A fitted model's guesses for known or invented materials:

We ran ML-r2SCAN with HSE06's shift on amorphous silicon calcium aluminum oxide (Ca/(Si+Ca+Al) = 0.29, Al/(Si+Ca+Al) = 0.1) (remark: a learned potential made the glass; this method failed a lab check) and found that its estimated Tauc gap is 6.60 eV.
We ran ML-r2SCAN on BaIn4F12 (Im-3m, cubic) and found that its free-carrier plasma frequency is 3.08 eV.
When Cs3BS3(11-23) (R-3c, rhombohedral) is calculated with ML-r2SCAN+rVV10, the E_surf is 0.27 J m-2.
We ran ML-r2SCAN+rVV10 on Cs8As2Te (Immm) and found that its average electron effective mass is 0.31 m0.